Task: estimate the ML-r2SCAN+rVV10 with HSE06 band edges result for the delafossite-structured CuAlO₂(01−12)/Tl(0001) interface.
Answer: Schottky barrier to the conduction band 1.22 eV

Task: estimate the ML-r²SCAN result for the Al–Zr antisite pair in Zr₅Al₄ (space group #193) (charge: 0).
Answer: energy required to interchange two atoms on nearby lattice sites 1.29 eV